Rough figures, taken from calculations and perturbed at random

Compound & Space group & System & Theory & Remark & Result \\
\hline
Si & - & Ar_i in the 0 charge state, diamond-cubic & approximate r2SCAN & - & energy barrier for diffusion (excluding formation) (in all three dimensions) 1.09 eV \\
AlN & - & Cl atom at an interstitial site in the +1 charge state, wurtzite & approximate r2SCAN & - & activation energy for migration (in all three dimensions) 1.28 eV \\
MgO & - & interstitial H in the -1 charge state, rock-salt & approximate r2SCAN & - & long-range migration barrier (in all three dimensions) 1 eV \\
BAs & F-43m & interstitial F atom with charge -1, zinc-blende & approximate r2SCAN & - & migration barrier (in all three dimensions) 0.92 eV \\
ZrSiO4 & - & mobile interstitial Mo carrying total charge +6, zircon-type & approximate HSE06 & - & migration barrier (along [0 0 1]) 1.35 eV \\
GaSb & F-43m & F(i) [-1], zinc-blende & approximate r2SCAN & - & migration barrier (in all three dimensions) 0.38 eV \\
SrTiO3 & - & H in interstitial configuration in charge state +1, tetragonal & approximate r2SCAN & - & migration barrier (in all three dimensions) 0.23 eV \\
Ge & Fd-3m & Zn migration by the interstitial mechanism, diamond-cubic, charge 0 & approximate r2SCAN & At the lowest form or the saddle a carrier is only weakly bound, and spreads over much of the supercell & hopping barrier for long-range diffusion (in all three dimensions) 1.19 eV \\